Surrogate-model predictions

silicon, nearest-neighbor pair of palladium in place of one silicon atom and a palladium atom occupying a silicon site by ML-HSE06 => binding energy evaluated at the conduction band's bottom 1.04 eV
hexagonal La2O3 (space group P-3m1), Se at an O site paired with an extra, interstitial Co atom by estimated HSE06 => complex binding energy for total charge +1 0.36 eV